Estimated by a model fitted to DFT

With surrogate r2SCAN+rVV10, we obtain for Tl(0001) (P63/mmc) grown on V(110) (Im-3m) a work of separation W_sep of 2.2 J/m².
With surrogate r2SCAN+rVV10, we obtain for Sb(0001) (R-3m) grown on HfS2(0001) (P-3m1) (remark: this method failed a lab check: work of separation) a work of separation W_sep of 0.3 J/m².
With surrogate r2SCAN+rVV10, we obtain for YScO3(001) (Pnma) grown on TlBr(110) (Pm-3m) a work of separation W_sep of 1 J/m².
Calculations on Bi2Ir2O7(110) (Fd-3m) grown on HfN(100) (Fm-3m) with surrogate r2SCAN+rVV10 yield a work of separation W_sep of 3.3 J/m².
With surrogate r2SCAN+rVV10, we obtain for Ru7B3(11-20) (P63mc) grown on ScPdSb(110) (F-43m) (remark: this method failed a lab check: work of separation) a work of separation W_sep of 3.6 J/m².
Calculations on PtSb(10-10) (P63/mmc) grown on MoB2(10-14) (R-3m) with surrogate r2SCAN+rVV10 yield a work of separation W_sep of 1.7 J/m².
With surrogate r2SCAN+rVV10, we obtain for the Mo2C(110) (ζ-Fe2N structure)–CuAu(101) interface (remark: this method has passed no lab check, and failed one on pairs that react) a work of separation W_sep of 3.2 J/m².
Calculations on RuB2(110) (Pmmn) grown on TaMoN(001) (P4/nmm) with surrogate r2SCAN+rVV10 yield a work of separation W_sep of 2.1 J/m².
Calculations on TaGe2(10-10) (P6222) grown on Ni3Si(110) (Pm-3m) with surrogate r2SCAN+rVV10 yield a work of separation W_sep of 4.4 J/m².
Calculations on I4/mmm TiH2(112) on Fm-3m LaTe(100) with surrogate r2SCAN+rVV10 yield a work of separation W_sep of 1.4 J/m².
With surrogate r2SCAN+rVV10, we obtain for CoSi2(111) (Fm-3m) grown on Pd(100) (Fm-3m) a work of separation W_sep of 4.1 J/m².
Calculations on TaC(100) (Fm-3m) grown on Cu3Sn(001) (Pmmn) with surrogate r2SCAN+rVV10 yield a work of separation W_sep of 1.6 J/m².
Calculations on P6/mmm NbAu2(10-10) on Pm-3m MgPd(100) with surrogate r2SCAN+rVV10 yield a work of separation W_sep of 3.8 J/m².
With surrogate r2SCAN+rVV10, we obtain for NbIr(110) (P4/mmm) grown on Pt(100) (Fm-3m) a work of separation W_sep of 6.8 J/m².
With surrogate r2SCAN+rVV10, we obtain for Co2Si(100) (Pnma) grown on LiOH(001) (P4/nmm) (remark: this method failed a lab check: work of separation) a work of separation W_sep of 0.9 J/m².
With surrogate r2SCAN+rVV10, we obtain for the GaPO4(01−12) (berlinite structure)–Y(0001) interface (remark: this method failed a lab check: a work of adhesion's change between two substrates) a work of separation W_sep of 2.8 J/m².
Calculations on LuPd(100) (Pm-3m) grown on MgBr2(0001) (P-3m1) with surrogate r2SCAN+rVV10 (remark: this method failed a lab check: work of separation) yield a work of separation W_sep of 0.3 J/m².
Calculations on YPt2(100) (Fd-3m) grown on Si3Ge(112) (P-4m2) [diamond structure (110)] with surrogate r2SCAN+rVV10 (remark: this method failed a lab check: work of separation) yield a work of separation W_sep of 3 J/m².
Calculations on LuPd(111) (Pm-3m) grown on Pb2ZrTiO6(110) (I4mm) [perovskite (100)] with surrogate r2SCAN+rVV10 (remark: this method failed a lab check: work of separation) yield a work of separation W_sep of 2.5 J/m².
Calculations on Co2Al9(101) (P21/c) grown on Ta2C(0001) (P-3m1) with surrogate r2SCAN+rVV10 yield a work of separation W_sep of 4.5 J/m².